* gallium nitride/a-Ta0.8Mg0.2O2.2 interface: ML-r2SCAN with hybrid band edges (remark: a learned potential made the glass; this method failed a lab check) conduction band offset (barrier for electrons) 1.45 eV
* gallium antimonide/a-Zr0.6Si0.4O2 interface: ML-r2SCAN with hybrid band edges (remark: a learned potential made the glass; this method failed a lab check) conduction band offset (barrier for electrons) 2.37 eV
* gallium arsenide/a-Ho0.9Ca0.1O1.45 interface: ML-r2SCAN with hybrid band edges (remark: a learned potential made the glass; this method failed a lab check; 4f levels left out) conduction band offset (barrier for electrons) 1.71 eV
* indium antimonide/a-Al0.6Nd0.4O1.09N0.27 interface: ML-r2SCAN with hybrid band edges (remark: a learned potential made the glass; this method failed a lab check; 4f levels left out) conduction band offset (barrier for electrons) 2.93 eV
* indium arsenide/a-Ti0.7Hf0.3O2 interface: ML-r2SCAN with hybrid band edges (remark: a learned potential made the glass; this method failed a lab check) conduction band offset (barrier for electrons) 2.19 eV
* gallium nitride/a-In0.7Sn0.3O1.65 interface: ML-r2SCAN with hybrid band edges (remark: a learned potential made the glass; this method failed a lab check) conduction band offset (barrier for electrons) -1.46 eV
* 1L tungsten diselenide/a-Sc0.9Hf0.1O1.55 interface: ML-r2SCAN with hybrid band edges (remark: a learned potential made the glass; this method failed a lab check) conduction band offset (barrier for electrons) 1.98 eV
* 4H-SiC/a-Ga0.8Nd0.2O1.5 interface: ML-r2SCAN with hybrid band edges (remark: a learned potential made the glass; this method failed a lab check; 4f levels left out) conduction band offset (barrier for electrons) -0.59 eV
* amorphous P0.9Hf0.1O2.45 on 4H-SiC: ML-r2SCAN with hybrid band edges (remark: a learned potential made the glass; this method failed a lab check) conduction band offset (barrier for electrons) 4.57 eV
* amorphous Tb2O3 on SiGe3: ML-r2SCAN with hybrid band edges (remark: a learned potential made the glass; this method failed a lab check; 4f levels left out) conduction band offset (barrier for electrons) 2.08 eV
* amorphous Y0.8La0.2O1.5 on monolayer WS2: ML-r2SCAN with hybrid band edges (remark: a learned potential made the glass; this method failed a lab check) conduction band offset (barrier for electrons) 3.22 eV
* indium arsenide/a-Zn0.8Ba0.2O interface: ML-r2SCAN with hybrid band edges (remark: a learned potential made the glass; this method failed a lab check) conduction band offset (barrier for electrons) 1.40 eV
* 4H-SiC/a-Zr0.7Ti0.3O2 interface: ML-r2SCAN with hybrid band edges (remark: a learned potential made the glass; this method failed a lab check) conduction band offset (barrier for electrons) -0.04 eV
* amorphous Hf2Y2O7 on Si3Ge: ML-r2SCAN with hybrid band edges (remark: a learned potential made the glass; this method failed a lab check) conduction band offset (barrier for electrons) 1.93 eV
* SiGe3/a-Si0.9Y0.1O1.95 interface: ML-r2SCAN with hybrid band edges (remark: a learned potential made the glass; this method failed a lab check) conduction band offset (barrier for electrons) 3.78 eV
* SiGe/a-Be2Y2O5 interface: ML-r2SCAN with hybrid band edges (remark: a learned potential made the glass; this method failed a lab check) conduction band offset (barrier for electrons) 2.56 eV